According to ML-r2SCAN and r2SCAN+rVV10, GaAlS2 (space group R3m) has a static relative permittivity of 8.

At the ML-DFT-r2SCAN level, CaY5Be4P8ON21 (space group Cm) shows a static relative permittivity of 15.

At the ML-DFT-r2SCAN level, Ag2Al2GeS6 (space group C2/m) shows a static relative permittivity of 11.

At the ML-r2SCAN and r2SCAN+rVV10 level, ordered SiTe0.5Se1.5 (space group I2_13) shows a static relative permittivity of 6.0.

At the ML-DFT-r2SCAN level, CaTi2SnO6 (space group Amm2) shows a static relative permittivity of 21.

At the ML-PBEsol+U level, S2WO6 (space group P4_2/mnm) shows a static relative permittivity of 12.

At the ML-r2SCAN and r2SCAN+rVV10 level, ordered Al2Sn0.125Si0.875Se (space group I-4) shows a static relative permittivity of 12.

At the ML-r2SCAN and r2SCAN+rVV10 level, Ba2ZnSb2 (space group Cmc2_1) shows a static relative permittivity of 19.

At the ML-r2SCAN+U and HSE06 level, lanthanum chromate(V) (space group I4_1/amd) shows a static relative permittivity of 13.

According to ML-r2SCAN+rVV10, CuAl5Te8 (space group F-43m) has a static relative permittivity of 14.

According to ML-r2SCAN and r2SCAN+rVV10, CsNdS2 (space group R-3m) has a static relative permittivity of 12.

According to ML-r2SCAN and r2SCAN+rVV10, KMg3Ga4Cl15 (space group Pna2_1) has a static relative permittivity of 7.

According to ML-r2SCAN and r2SCAN+rVV10, Ca6I2BrN3 (space group P63/mmc) has a static relative permittivity of 13.

According to ML-HSEsol, ordered Mg0.5Hg0.5Te0.25S0.75 (space group C2) has a static relative permittivity of 11.

At the ML-r2SCANh level, tantalum oxynitride (space group P2_1/c) shows a static relative permittivity of 24.

At the ML-DFT-r2SCAN level, MgAlBO4 (space group P2_1) shows a static relative permittivity of 7.

At the ML-r2SCANh level, Tl2CaO4 (space group I4/m) shows a static relative permittivity of 15.

At the ML-r2SCAN+rVV10 level, ThH2Se (space group Pmmn) shows a static relative permittivity of 20.

At the ML-DFT-r2SCAN level, Zn3BeS4 (space group P-43m) shows a static relative permittivity of 8.

At the ML-DFT-r2SCAN level, grossular (Ca3Al2Si3O12) shows a static relative permittivity of 9.

At the ML-r2SCAN and r2SCAN+rVV10 level, RbYSnTe3 (space group P2_1/m) shows a static relative permittivity of 15.

According to ML-r2SCAN+rVV10, Ge3O2Se3 (space group R-3) has a static relative permittivity of 10.

According to ML-r2SCAN+rVV10, La2GeTe4 (space group I-42d) has a static relative permittivity of 46.

According to ML-DFT-r2SCAN, strontium peroxide (space group C2/c) has a static relative permittivity of 9.

At the ML-DFT-r2SCAN level, Cs3NbTe2S2 (space group Cmmm) shows a static relative permittivity of 7.

At the ML-r2SCAN and r2SCAN+rVV10 level, Cs2AgVS4 (space group Fddd) shows a static relative permittivity of 7.

At the ML-DFT-r2SCAN level, BiRhS (space group P2_13) shows a static relative permittivity of 32.

According to ML-DFT-r2SCAN, BiTiF7 (space group P2_1) has a static relative permittivity of 19.

At the ML-r2SCAN and r2SCAN+rVV10 level, ZnAl2Te3S (space group P1) shows a static relative permittivity of 9.

According to ML-r2SCANh, In2Ga3Sb5 (space group Imm2) has a static relative permittivity of 16.

According to ML-DFT-r2SCAN, Zr2Ge3O10 (space group Cmm2) has a static relative permittivity of 27.

At the ML-r2SCAN and r2SCAN+rVV10 level, Li4Sn3Se8 (space group R-3m) shows a static relative permittivity of 18.